Learned estimates of DFT results for known or invented materials (not simulated directly).

ML-DFT (r2SCAN) run on ordered CIn1.5Ga0.5 (space group P63/mmc), (10-12)-oriented surface finished: specific surface energy = 0.58 J m⁻²
ML-DFT (r2SCAN) run on Sr2Cr5Co12 (space group P31), (0001)-oriented surface finished: specific surface energy = 0.98 J m⁻²
ML-r2SCAN+rVV10 run on Dy2BaSe4 (space group Fd-3m), (100)-oriented surface finished: specific surface energy = 0.61 J m⁻²
ML-DFT (r2SCAN) run on MgHfO3 (space group Pc), (010)-oriented surface finished: specific surface energy = 1.64 J m⁻²
ML-DFT (r2SCAN) run on K2ScCo3Sb6Se7 (space group R-3m), (01-12)-oriented surface finished: specific surface energy = 0.48 J m⁻²
ML-DFT (r2SCAN) run on ordered YGa0.5Al2.5 (space group I4/mmm), (213)-oriented surface finished: specific surface energy = 1.17 J m⁻²
ML-DFT (r2SCAN) run on Pm2Ag (space group P4/mmm), (110) surface finished: specific surface energy = 0.93 J m⁻²
ML-DFT (r2SCAN) run on Cd6In (space group P4/mmm), (211)-oriented surface finished: specific surface energy = 0.42 J m⁻²
ML-r2SCAN+rVV10 run on Be3ZnTe4 (space group I-42m), (101)-oriented surface finished: specific surface energy = 0.66 J m⁻²
ML-r2SCAN+rVV10 run on La8Hf5N12 (space group I4/m), (310)-oriented surface finished: specific surface energy = 1.29 J m⁻²
ML-DFT (r2SCAN) run on Ca2Co (space group I4/mmm), (116)-oriented surface finished: specific surface energy = 0.54 J m⁻²
ML-DFT (r2SCAN) run on Sr7TaC8 (space group Fm-3m), (111)-oriented surface finished: specific surface energy = 0.46 J m⁻²
ML-DFT (r2SCAN) run on ZrW3 (space group R-3m), (10-17)-oriented surface finished: specific surface energy = 3.18 J m⁻²
ML-DFT (r2SCAN) run on Ca5Al2Sn (space group I4/mcm), (110) surface finished: specific surface energy = 0.71 J m⁻²
ML-DFT (r2SCAN) run on AgInS2 (space group P3m1), (10-13) surface finished: specific surface energy = 0.35 J m⁻²
ML-DFT (r2SCAN) run on HfTaN3 (space group Pcca), (210)-oriented surface finished: specific surface energy = 1.45 J m⁻²
ML-DFT (r2SCAN) run on DyYGaAlO6 (space group P-1), (001)-oriented surface finished: specific surface energy = 1.60 J m⁻²
ML-r2SCAN+rVV10 run on AlTiAsO6 (space group P312), (0001) surface finished: specific surface energy = 1.26 J m⁻²
ML-r2SCAN+rVV10 run on Fr5La3Tb2S10 (space group Cm), (20-3)-oriented surface finished: specific surface energy = 0.52 J m⁻²
ML-DFT (r2SCAN) run on HfPd4B (space group Pnma), (210)-oriented surface finished: specific surface energy = 1.73 J m⁻²
ML-r2SCAN+rVV10 run on Tl3BeCl5 (space group I4/mcm), (101)-oriented surface finished: specific surface energy = 0.26 J m⁻²
ML-DFT (r2SCAN) run on Ca2Mg7Ti (space group P-4m2), (110)-oriented surface finished: specific surface energy = 0.74 J m⁻²
ML-DFT (r2SCAN) run on ordered Cs2Na0.5Li0.5GaF6 (space group P-1), (011)-oriented surface finished: specific surface energy = 0.29 J m⁻²
ML-r2SCAN+rVV10 run on BaSn3O4 (space group P21/c), (100)-oriented surface finished: specific surface energy = 0.33 J m⁻²